Machine-learning estimates, not calculations

film of yttrium diboride (10-11) on indium(110)
functional: surrogate r2SCAN+rVV10
work of separation W_sep: 1.84 J m⁻²

P21212 Pd7Se4(010) on Cmcm FeAl6(100)
functional: surrogate r2SCAN+rVV10
work of separation W_sep: 3.16 J m⁻²